According to ML-r²SCAN+rVV10, a neutral Sc vacancy in YScSe3 [Cmcm] (Sc-rich) has an energy of formation of 6.87 eV.
At the ML-r2SCAN level, SrDy2S4 [Pnma, orthorhombic] shows a modulus of elasticity in shear of 34.8 GPa.
At the ML-r2SCAN level, Ba6Y2Mn4O15 [P2/c] shows a modulus of elasticity in shear of 57 GPa.
At the ML-r²SCAN+rVV10 level, Ag7CsSe [P6/mmm, hexagonal] shows a modulus of elasticity in shear of 18.1 GPa.
At the ML-r²SCAN+rVV10 level, a dilute Ru solute in Sb [R-3m] shows a ΔH_sol (elemental solute reference) of 1.32 eV.
According to ML-r²SCAN on a learned potential's paths, Si migration by the vacancy mechanism in PaCo2Si2 [I4/mmm] (path: the easiest) has a migration energy of 2.22 eV.
According to ML-r2SCAN, Si0.45Y0.29Sr0.15Ti0.11Ox glass (remark: a learned potential made the glass) has an energy of formation of -3.30 eV atom⁻¹.
At the ML-r²SCAN with HSE06's shift level, Si0.41Ta0.33Ge0.26Ox glass (remark: a learned potential made the glass; this method failed a lab check) shows an estimated Tauc band gap of 5.27 eV.
According to ML-r²SCAN+U, Ta2Ge4O9 [R-3c, rhombohedral] has a formation enthalpy of -2.06 eV atom⁻¹.
At the ML-r²SCAN and HSE06 level, Tb3YO6 [R-3, rhombohedral] shows an ion-clamped dielectric constant of 3.57.
According to ML-r2SCAN, a largely disordered VZr gate electrode on a-Al2O3 (remark: a learned potential made the glass; this method failed a lab check) has a WF_eff of 3.53 eV.
At the ML-r²SCAN+rVV10 level, Fe(110) bonded to SnO2(100) (remark: this method failed a lab check) shows a work of separation W_sep of 2.74 J m-2.
According to ML-r²SCAN+rVV10, silicon-carbon-nitrogen glass (12 at.% Si, 80 at.% C and 8 at.% N, mass density 2.705 g cm⁻³) (remark: a learned potential made the glass) has a formation energy E_f of 0.42 eV atom⁻¹.
At the ML-HSE06 level, Hg5NiPdO8 [Immm, orthorhombic] shows an estimated E_g of 0.66 eV.
At the ML-r2SCAN level, C3H10N2O2 [Pna2_1, orthorhombic] shows a static relative permittivity of 3.98.
At the ML-r2SCAN level, V2Mo6Cr [Pm] shows an intraband plasma frequency of 5.51 eV.
At the ML-RPBE level, KTa12C8Se8(0001) surface [P-3m1, trigonal] shows a RPBE ΔE_ads(*N) of 2.38 eV.
At the ML-r2SCAN level, ZnSiWO6(2-1-12) surface [P312, trigonal] shows a surface energy γ of 0.75 J m-2.
At the ML-HSE06 level, Rb3ErF6 [P2_1/c, monoclinic] (remark: 4f levels left out) shows an estimated E_g of 8.31 eV.
At the ML model of the study of a defect (r²SCAN, against HSE06's band edges, with one trapped carrier's self-interaction removed) level, an interstitial sodium atom (Na(i)) in CaTi4O9 [Pmmn, orthorhombic] (remark: further charges may be stable) shows an E_form (mid-gap Fermi level, growth conditions favoring the defect) of -1.03 eV.
At the ML-r2SCAN level, NbSi2 on O-terminated diamond(110) shows a specific interface energy γ_i of -1.55 J m-2.
At the ML-r2SCAN level, Ir6AgCa [P4/mmm, tetragonal] shows an intraband plasma frequency of 4.66 eV.
At the ML-r2SCAN level, La0.49Zr0.24Hf0.2Al0.07Ox glass (remark: a learned potential made the glass) shows a static relative permittivity ε_r of 23.0.
According to ML-r²SCAN+rVV10, Bi5Ga3Br12 [R-3c, rhombohedral] has a m_e* of 3.4 m_e.
According to ML-r²SCAN+rVV10, K2NpPuSe4 [P2/m, monoclinic] has a modulus of elasticity in shear of 24.0 GPa.
According to ML-r2SCAN, KAgRe2O8 [P1] has a m_e* of 5.1 m_e.
At the ML-r2SCAN level, a neutral rhodium vacancy defect (Vac(Rh)) in Rh2Al5 [P6_3/mmc, hexagonal] (Rh-rich) shows an energy of formation of 3.14 eV.
At the ML-r2SCAN level, Pr2ZnO4(111) surface [C2/m, monoclinic] (from the bulk band edges) (remark: 4f levels left out) shows a VBM depth below vacuum of 5.34 eV.
At the ML-r²SCAN, quasi-harmonic to first order level, Na2BaCoO4 [I-42m] shows a r2SCAN-calculated average linear thermal expansivity at T = 300 K of 17.5 ppm/°C.
At the ML-r2SCAN level, BeTe(001) with a PdSn overlayer shows a specific interface energy γ_i of 0.92 J m-2.
At the ML-r²SCAN+rVV10 with HSE06 band edges level, SnO(001)/monoclinic Al2O3(100) shows a valence band offset ΔE_v (positive if lower in Al2O3) of 3.26 eV.
At the ML-r²SCAN+rVV10 with HSE06 band edges level, BaF2(111)/CuAlS2(110) shows a valence band offset ΔE_v (positive if lower in CuAlS2) of -4.51 eV.